These calculated values have been blurred a little, so none is exact

| crystal | space group | system | method | remark | result |
|---|---|---|---|---|---|
| MgO | Fm-3m | Ni migration by the interstitial mechanism, rock-salt, charge 0 | approximate r2SCAN | - | migration barrier (in all three dimensions) 0.84 eV |
| bcc Nb | - | diffusion of niobium-site vanadium via niobium vacancies | approximate DFT-r2SCAN | - | 3D migration barrier 0.86 eV |
| α-Al2O3 | - | +3 state of the interstitial Ga atom | approximate r2SCAN | - | migration energy (in all three dimensions) 2.56 eV |
| bulk hexagonal BN | - | Co on interstitial sites, q = 0, unpaired electrons: 1 | approximate HSE06 | - | migration energy (within the (0 0 1) plane) 0.05 eV |
| YOF | R-3m | migration of interstitial Ta, rhombohedral, charge +5 | approximate HSE06 | In r2SCAN a form with the displaced host atom further from the guest, or the host further rearranged, lies up to 0.3 eV below the lowest compact form; In r2SCAN the search met a form with two or more host atoms on other elements' sites, 3.6 eV under the path's top; The r2SCAN search in 96 sites also met a path whose top is at only about 2.0 eV | kinetic barrier to long-range diffusion (within the (0 0 1) plane) 3.26 eV |
| C54 TiSi2 | - | vacancy-mediated Mn_Ti (V_Ti partner) | approximate r2SCAN | - | kinetic barrier to long-range diffusion (along [0 1 1]) 4.25 eV |
| TiO2 | P42/mnm | Cu atom at an interstitial site [+1], rutile | approximate HSE06 | - | kinetic barrier to long-range diffusion (along [0 0 1]) 0.12 eV |
| AlAs | F-43m | Fe migration by the interstitial mechanism, zinc-blende, charge 0, unpaired electrons: 2 | approximate HSE06 | - | migration barrier (in all three dimensions) 0.42 eV |
| wurtzite GaN | - | Si_i in charge state +2 | approximate r2SCAN | In r2SCAN a form with the displaced host atom further from the guest, or the host further rearranged, lies up to 0.3 eV below the lowest compact form | long-range migration barrier (within the (0 0 1) plane) 1.52 eV |
| SnO2 | - | Mg substituting Sn and migrating via a Sn vacancy [-6], rutile | approximate HSE06 | r2SCAN's barrier changed by -0.51 eV from the smaller supercell to the larger, so it may not be converged in the cell's size; The guest and the vacancy have formal charges of one sign, so they may repel, and be kept together only by the definition; In r2SCAN a form with the empty site further from the guest, or the host further rearranged, lies up to 1.0 eV below the lowest compact form; In r2SCAN, at the lowest form, a mostly filled level lies 0.35 eV above the host's conduction edge, so with that method's gap the defect may not hold this charge there | activation energy for migration (in all three dimensions) 2.18 eV |
| SiC | P63mc | gold migration by the interstitial mechanism, 4H, charge -1 | approximate r2SCAN | - | energy barrier for diffusion (excluding formation) (within the (0 0 1) plane) 1.31 eV |
| ZnSe | F-43m | nickel hopping via vacancies, zinc-blende, on Zn's site, paired with a vacancy of Zn, charge -2, unpaired electrons: 2 | approximate r2SCAN | - | energy barrier for diffusion (excluding formation) (in all three dimensions) 0.83 eV |